Within ML-r2SCAN+rVV10, Na2WO2S2 [C2/c] (at 300 K) is found to have a lattice thermal conductivity without isotope scattering of 1.6 W/(m K).
CoGaO3 [R-3] (calculated at 300 K) was studied in ML-r2SCAN+U, where its lattice thermal conductivity without isotope scattering equals 25 W/(m K).
CuFeS2 [I-42d] (calculated at 300 K) was studied in ML-r²SCAN, where its lattice thermal conductivity without isotope scattering equals 11 W/(m K).
Ag3Al4K6S12Se6V3 [I-4] (temperature: 300) was studied in ML-r²SCAN, where its isotope-pure κ_ph at T = 300 K, averaged over directions (BTE, r2SCAN) equals 0.32 W/(m K).
Within ML-r2SCAN+rVV10, Ge2Mg2Se6 [R-3] (calculated at 300 K) is found to have a lattice thermal conductivity without isotope scattering of 4 W/(m K).
CrLaO6Te [P-31c] (calculated at 300 K) was studied in ML-r²SCAN, where its lattice thermal conductivity without isotope scattering equals 8 W/(m K).
Within ML-r2SCAN+rVV10, I4P4S3Sr [P-1] (calculated at 300 K) is found to have a lattice thermal conductivity without isotope scattering of 0.5 W/(m K).
Within ML-r²SCAN, Li2Ba2Ge5O13 [P-1] (temperature: 300) is found to have an isotope-pure κ_ph at T = 300 K, averaged over directions (BTE, r2SCAN) of 1.2 W/(m K).
CuFeGaO4 [Imma] (calculated at 300 K) was studied in ML-r2SCAN+U, where its lattice thermal conductivity without isotope scattering equals 17 W/(m K).
Within ML-r²SCAN, BeAl4Se8 [P42/nnm] (at 300 K) is found to have a lattice thermal conductivity without isotope scattering of 5 W/(m K).
Within ML-r²SCAN, Sr2HgS3 [Pnma] is found to have an isotope-pure κ_ph at T = 300 K, averaged over directions (BTE, r2SCAN) of 1.1 W/(m K).
Ga2S2Se2Zn [C2] (calculated at 300 K) was studied in ML-r2SCAN+rVV10, where its lattice thermal conductivity without isotope scattering equals 12 W/(m K).
Within ML-r2SCAN+U, scheelite-type CaO4Se (calculated at 300 K) is found to have a lattice thermal conductivity without isotope scattering of 4 W/(m K).
SrMg2P4 [P31m] (at 300 K) was studied in ML-r²SCAN, where its lattice thermal conductivity without isotope scattering equals 4 W/(m K).
BaCF2MnO3 [P63/m] (calculated at 300 K) was studied in ML-r2SCAN+U, where its lattice thermal conductivity without isotope scattering equals 1.4 W/(m K).
Within ML-r²SCAN, BeAl2O4 [Cmmm] (temperature: 300) is found to have an isotope-pure κ_ph at T = 300 K, averaged over directions (BTE, r2SCAN) of 43 W/(m K).